| formula | space group | case | functional | γ_surf [J/m^2] |
|---|---|---|---|---|
| Ba2MgO3 | I-43d | (1 1 0) slab | ML-r2SCAN meta-GGA | 0.6 |
| CdLaMgTaO6 | Pc | (1 1 0) slab | ML-r2SCAN meta-GGA | 1.4 |
| Tm2ZrIn2Cu3Pt | R3m | (10-11) slab | ML-r2SCAN meta-GGA | 1.5 |
| Ba3Sn2GeAs6 | Ccce | (0 1 0) slab | ML-r2SCAN+rVV10 | 0.6 |
| Sc8Ge5Se | I-4 | (3 1 0) slab | ML-r2SCAN meta-GGA | 1.3 |
| RbYTa2S6 | P63/mcm | (11-22) slab | ML-r2SCAN meta-GGA | 0.3 |
| Ga2S3 | P61 | (10-10) slab | ML-r2SCAN meta-GGA | 0.5 |
| Al17B2P4 | P-1 | (2 1 0) slab | ML-r2SCAN meta-GGA | 0.9 |